Every entry in this file is a machine-learned estimate of what the listed functional would return, not a calculated or measured result. Some random noise has been added.

Note on the Cl$_{i}$–Nb$_{i}$ complex in cassiterite (tin dioxide): pairing energy (isolated defects minus complex) for neutral defects with ML-estimated DFT-HSE06 is 3.78 eV.
The binding energy (positive if they attract) (between neutral defects) for a Sb–Ta defect pair (Sb<sub>Zn</sub>–Ta<sub>i</sub>) in zinc-blende ZnSe, according to ML-estimated DFT-HSE06, is 2.4 eV.
The ML-estimated DFT-HSE06 number for the binding energy for neutral pair from neutral constituents (positive means attraction) of the Mn-H pair (Mn(Zr)–H(O)) in ZrSiO4 (I41/amd) is about 1.6 eV.
The binding energy for neutral pair from neutral constituents (isolated defects minus complex) that ML-estimated DFT-HSE06 assigns to a vacancy of Zn next to Si on Zn's site in wurtzite ZnO (P63mc) is about 4.2 eV.
Within ML-estimated DFT-HSE06, the binding energy (neutral pair from neutral constituents, > 0 is attractive) for a Sb-for-As substitution neighboring a Fe-for-Ga substitution in gallium(III) arsenide comes to 0.3 eV.
The ML-estimated DFT-HSE06 binding energy (neutral defects, > 0 is attractive) for the Bi_B-N_As complex in cubic boron arsenide (F-43m) is 2.83 eV.
Property: E$_{bind}$ (neutral defects, energy cost of separating the pair); system: $\mathrm{Te_{As}}$-$\mathrm{Pd_{Ga}}$ in CuAu-I ordered In$_{0.5}$Ga$_{0.5}$As (an ordered alloy); ML-estimated DFT-HSE06 value: about 1.2 eV.
Turning to one niobium atom adsorbed on the sheet directly beside hydrogen occupying one Mo site in 1L-MoTe<sub>2</sub> (remark: all defects neutral), the ML-estimated DFT-HSE06 pair binding energy amounts to 4.1 eV.
The ML-estimated DFT-HSE06 binding energy Eb (neutral defects, energy released on pairing) for an interstitial N atom paired with an interstitial Pd atom in fluorite CaF2 is 5.6 eV.
Q: What is the ML-estimated DFT-HSE06 E_b for neutral defects (energy released on pairing) for interstitial Zr neighboring interstitial Na in c-boron nitride? A: 3.7 eV.
ML-estimated DFT-HSE06 | 1L-MoTe<sub>2</sub> containing the V_Te defect and the Sr_Te substitutional defect as nearest neighbours | neutral-pair binding energy | 0.5 eV
In the case of a cobalt–sulfur defect pair (Co_{Si}–S_{C}) in 3C-silicon carbide (F-43m), the binding energy (positive if they attract) (between neutral defects) from ML-estimated DFT-HSE06 is 3.2 eV.
For the complex binding energy (isolated defects minus complex) for neutral pair from neutral constituents of O on F's site next to interstitial Li in CaF2 (Fm-3m), ML-estimated DFT-HSE06 yields 5.5 eV.
[ML-estimated DFT-HSE06] The binding energy (positive if they attract) (between neutral defects) for Al-site W adjacent to Al-site P (W_Al–P_Al) in theta-alumina is 0.3 eV.
Property: binding energy of the complex (neutral pair from neutral constituents, positive if bound); system: Ti on the Ga site adjacent to Al at an interstitial site in indium gallium zinc oxide (InGaZnO4) (P2/m, No. 10, long-range-ordered alloy); ML-estimated DFT-HSE06 value: -0.9 eV.
Turning to Bi on P's site next to interstitial Zr in zinc-blende InP (F-43m), the ML-estimated DFT-HSE06 binding energy (positive if they attract) (between neutral defects) amounts to 0.5 eV.
The ML-estimated DFT-HSE06 data give the pairwise binding energy for a single germanium atom replacing Te and an added nitrogen atom on top of the layer in adjacent positions in the 1L-MoTe<sub>2</sub> lattice (remark: all defects neutral) as 0.89 eV.
The value we adopt for the ML-estimated DFT-HSE06 binding energy for neutral pair from neutral constituents (positive if bound) of the bismuth–indium complex (BiW–InW) in 2H-tungsten(IV) sulfide (P6_3/mmc, No. 194) is 0.91 eV.
